Note: every value here is a machine-learned estimate of the named method's result; none was calculated or measured. Some random noise has been added.

For reference, the surrogate r2SCAN work of separation (relaxed separated slabs minus the joined interface, per unit area, with the impurity on its preferred side) for Ru(0001)/C-terminated tungsten carbide-structured WC(0001) with 5.5 atoms/nm² of H between film and substrate (remark: not checked against measurements) is about 3.9 J/m².
The surrogate r2SCAN value of the dopant segregation energy for interstitial Sc at the boundary between Si(111) and a film of Zr (remark: an idealized interface) is about -2.3 eV.
For the interfacial segregation energy for an extra Nb atom between lattice sites at the junction of a-Al0.8Y0.2O1.5 and Ge(001) (remark: an idealized interface; a learned potential made the glass), the surrogate r2SCAN value is about -2.6 eV.
For the $\mathrm{Si_{N}}$–$\mathrm{As_{N}}$ complex in zinc-blende boron nitride, the binding energy E$_b$ (neutral defects, isolated defects minus complex) expected from surrogate HSE06 is about 1.3 eV.
Question: For the TiAl(101)/Pd-terminated delafossite-structured PdCoO2(0001) interface with O at a dose of 2.9e14 cm^-2 (remark: this method has passed no lab check, and failed one on pairs that react), what is the impurity-modified work of separation in surrogate r2SCAN+rVV10? Answer: 5.1 J/m².
Q: What is the surrogate HSE06 association energy (energy cost of separating the pair) for neutral pair from neutral constituents for Bi on Si's site next to interstitial Ru in 4H-SiC (P63mc)? A: 0.4 eV.
For an overlayer of Pd(001) on B-terminated CuAl2-structured Mo2B(001) with a sheet density of 3.3e14 Cl atoms per cm² at the buried interface (remark: this method has passed no lab check, and failed one on pairs that react), we find the surrogate r2SCAN+rVV10 work of separation (relaxed separated slabs minus the joined interface, per unit area, with the impurity on its preferred side) to be 2.01 J/m².
The table lists the surrogate HSE06 total neutral-cluster binding energy for a vacant site bordered by one Se and one S in substitutional positions in α-germanium as about 4.6 eV.
Density functional theory with surrogate HSE06 puts the binding energy E_b (> 0 is attractive) for neutral pair from neutral constituents for an interstitial Ta atom adjacent to an interstitial W atom (Ta_i–W_i) in zircon-type ZrSiO4 at 1.2 eV.
Surrogate r2SCAN interface segregation energy for an interstitial Cl atom at the interface that Si(001) forms with YIr (remark: an idealized interface): -3.17 eV.
As for MoAl5 on Ge(111) with a single O interstitial at the interface (remark: an idealized interface), the interface segregation energy (lowest-energy interface site minus semiconductor bulk site) with surrogate r2SCAN comes out at about -1.9 eV.
Method: surrogate r2SCAN+rVV10; property: relaxed work of separation (cost per unit area of detaching the film, with the impurity on the more favourable face); structure: HfO2(110) (polar orthorhombic hafnia type) coated with Ir(111), with H at a dose of 2.7e14 cm^-2 at the boundary (remark: this method failed a lab check: a work of adhesion's change between two substrates); value: 1.64 J/m².
Evaluating the segregation energy (best interface site versus semiconductor bulk, negative values favour pile-up) for the N_Ge substitutional defect at the interface between VRh3 (relaxed from COD 1523066) and Ge(001) (remark: an idealized interface) with surrogate r2SCAN gives about -1.7 eV.
For W(110) in contact with ZrO2(101) (tetragonal zirconia type) across an interface containing H impurities at 7.3e14 cm⁻² (remark: this method failed a lab check: a work of adhesion's change between two substrates), we find the surrogate r2SCAN+rVV10 relaxed work of separation to be 1.27 J/m².
